Approximate values from a learned model:

| formula | space group | case | functional | remark | result |
|---|---|---|---|---|---|
| GaAs0.875Sb0.125/InAs0.4375P0.5625 heterostructure on InAs0.0625P0.9375(001) | - | - | ML-HSE06 with spin–orbit coupling | this method failed a lab check | conduction band offset (InAs0.4375P0.5625 relative to GaAs0.875Sb0.125) -0.07 eV |
| Im-3m Cr(111) on P4/nmm BaHI(001) | - | - | ML-r²SCAN+rVV10 with HSE06 band edges | this method failed a lab check | n-type barrier height 0.84 eV |
| monoclinic Na2VS(P2S7) | P21/c | (320) surface, from the bulk band edges | ML-HSE06 hybrid DFT | - | VBM depth below vacuum 6.44 eV |
| Er3Si5 on ZnO(10-10) | - | - | ML-r²SCAN with HSE06 band edges | this method failed a lab check; 4f levels left out | n-type barrier height -0.40 eV |
| monoclinic NiCrO3(SeO4) | P21 | - | ML-r²SCAN+U | - | rigidity modulus 25.5 GPa |
| hexagonal Y3WO6(BO3) | P63 | (10-10) surface | ML-r2SCAN meta-GGA | - | surface energy γ 1.17 J/m² |
| monoclinic Ag2Ti4O9 | C2/m | Co dopant on a Ti site (Co(Ti)) | ML-r²SCAN with HSE06 band edges | further charges may be stable | (0/+1) thermodynamic transition level above the valence band edge 0.41 eV |
| K0.5Ag0.5NbO3/lanthanum scandate heterostructure on CaHf0.5Sn0.5O3(001) | - | - | an ML model of a dielectric-dependent hybrid with spin–orbit coupling | this method failed a lab check | conduction band offset (LaScO3 relative to K0.5Ag0.5NbO3) 3.17 eV |
| orthorhombic YFeCaC | Pmc21 | - | ML-r2SCAN meta-GGA | - | rigidity modulus 29.8 GPa |
| monolayer WSe2 on NbSe2 | - | - | ML-r²SCAN+rVV10 with HSE06 band edges | this method failed a lab check | n-type barrier height 1.85 eV |
| K3Na2Am3Tl2S10 | Pmn21 | S migration by the interstitial mechanism, path: the easiest | ML-r²SCAN on a learned potential's paths | - | activation barrier for hopping 0.65 eV |
| orthorhombic DyZn2Ni | Pnma | - | ML-r2SCAN meta-GGA | - | formation energy per atom -0.44 eV per atom |